Estimates, from a fitted model

Table. ML-estimated lattice constant a [Å].
rhombohedral Pb2CuV (R-3m, rhombohedral) 5.026
rhombohedral Y2Na3B3O9 (R-3c, rhombohedral) 9.39
hexagonal Pt3Ce (P63/mmc, hexagonal) 4.816
cubic Mn4As2Br3 (Pa-3, cubic) 6.224
hexagonal Cr2Na3Cl9 (P63/mmc, hexagonal) 6.35
hexagonal CdTlI3 (P63/mmc, hexagonal) 7.29
BaNbO2As (Pm-3m) 4.167
tetragonal La0.6Ce0.4Ge2Pd2 (I4/mmm, tetragonal) 4.478
tetragonal Rb10Ge3Ga6 (P42/mnm, tetragonal) 9.32
trigonal O16Pb3Sr5V2 (P-3m1, trigonal) 5.799
hexagonal BiNi2O2 (P63/mmc, hexagonal) 3.729
trigonal Nb2Sr3ZnO9 (P-3m1, trigonal) 5.350
cubic Ni0.71Au0.29 (Fm-3m, cubic) 3.780
rhombohedral CuFe0.97Ni0.03O2 (R-3m, rhombohedral) 3.089
hexagonal AlTeP (P-62m, hexagonal) 6.64
Na6PBrO5 (F-43m) 9.44